# Approximate values from a learned model for known or invented materials

At the ML-r²SCAN level, a Ga2PdSe4(301) slab (P42/mnm, tetragonal) shows an IP of 5.7 eV. At the ML-r²SCAN+U level, the (10-1) surface of YCoMnO5 (C2/c) shows an IP of 6.1 eV. At the ML-r²SCAN level, a ReNdBa2O6(20-1) slab (C2/m, monoclinic) (remark: 4f levels left out) shows an IP of 2.0 eV. At the ML-r²SCAN level, the (110) surface of RbAgZnSiTe4 (I222) shows an IP of 3.4 eV.